Estimated by a model fitted to DFT

Crystal & Symmetry & Case & Functional & Migration barrier [eV] \\
\hline
zinc(II) selenide & F-43m & vacancy-assisted diffusion of substitutional fluorine on selenium sites, zinc-blende, q=+1 & ML-DFT-r2SCAN & 2.24 \\
lithium tantalate & R3c & In_i migration, rhombohedral, q=+1 & ML-predicted DFT-HSE06 & 1.2 \\